Machine-learned estimates follow: all values approximate what the named method would give, and none is a calculation or measurement. Some random noise has been added.

Result for In on Ga's site next to Se on N's site in wurtzite GaN (P63mc), surrogate hybrid DFT (HSE06) level, binding energy Eb (neutral pair from neutral constituents, isolated defects minus complex): 0.45 eV.
We consider Ge containing an extra ruthenium atom between lattice sites attached to a complex of one vacancy and four P on adjoining lattice sites (remark: all defects neutral), for which the surrogate hybrid DFT (HSE06) interstitial trapping energy is 3.2 eV.
If you need the segregation energy (final minus initial energy as the dopant leaves the semiconductor interior for the best interface site) for Pt2Si on Si(110) with substitutional arsenic on the Si site at the interface (remark: an idealized interface), surrogate DFT (r2SCAN) gives about -0.86 eV.
For reference, the surrogate hybrid DFT (HSE06) association energy (energy released on pairing) for neutral pair from neutral constituents for a substitutional In atom neighboring vanadium in an interstitial position in diamond (C) is 5.24 eV.
Surrogate hybrid DFT (HSE06) puts the interstitial trapping energy for a dopant-vacancy complex of composition SbV in diamond-cubic germanium with interstitial hydrogen attached (remark: all defects neutral) at 2.2 eV.
The surrogate hybrid DFT (HSE06) functional places the pair binding energy (neutral pair from neutral constituents, positive if bound) for Br on F's site next to Nb on Ca's site in CaF2 (Fm-3m) at -0.3 eV.
When an extra lithium atom between lattice sites at an interface site in the amorphous Ta0.9Nb0.1O2.5/Si(001) stack (remark: an idealized interface; a learned potential made the glass) is treated with surrogate DFT (r2SCAN), the interface segregation energy (lowest-energy interface site minus semiconductor bulk site) is about -1.6 eV.
For a defect pair of P substituting for O and Nb substituting for La in rhombohedral AlLaO3, surrogate hybrid DFT (HSE06) gives the pair binding energy (neutral defects, energy cost of separating the pair) as 5.2 eV.
System: the Sn(100)/MoB(110) interface after the addition of 6.3 atoms of zirconium per square nanometre (remark: this method has passed no lab check, and failed one on pairs that react); functional: surrogate r²SCAN+rVV10; interfacial work of separation: 2.6 J/m².
The value we adopt for the surrogate hybrid DFT (HSE06) binding energy (positive if they attract) (between neutral defects) of the silver-vacancy pair (Ag_In–V_O) in bixbyite indium oxide is 3.3 eV.
System: NiSi2(110) coated with Au(111), with chlorine at a coverage of 1 ML at the boundary (remark: this method has passed no lab check, and failed one on pairs that react); functional: surrogate r²SCAN+rVV10; work of separation after relaxation: 1.1 J/m².
If surrogate r²SCAN+rVV10 is used for the TiAl(101)/Ti-terminated Ti5Si3(10-11) interface with sulfur at a dose of 6.6e14 cm^-2 (remark: this method has passed no lab check, and failed one on pairs that react), the resulting separation energy per unit area (after relaxation, impurity kept on the side that minimizes the energy) is 2.0 J/m².
The surrogate hybrid DFT (HSE06) value of the E_bind for neutral defects (positive means attraction) for an Y–Ni defect pair (Y_Ti–Ni_i) in anatase (titanium dioxide) is 3.6 eV.
System: interstitial Li next to interstitial Sc in α-Al2O3 (R-3c); functional: surrogate hybrid DFT (HSE06); binding energy (energy cost of separating the pair) for neutral defects: -0.4 eV.
The energy of segregation (dopant at the optimal interface site minus dopant in the semiconductor) for Sb (arsenic type) on Ge(110) with the F_i defect at the interface (remark: an idealized interface), according to surrogate DFT (r2SCAN), is about -1.40 eV.
The surrogate DFT (r2SCAN) prediction for the segregation energy per dopant atom of TiCu2Al on Si(110) with zinc at an interstitial site at the interface (remark: an idealized interface) is about -2.31 eV.
The surrogate hybrid DFT (HSE06) data give the pairing energy (isolated neutral defects minus neutral pair, positive if bound) for a pair of adjacent defects in single-layer MoSe2 comprising substitutional calcium on the Mo site and the phosphorus-on-Mo substitution as about 1.2 eV.
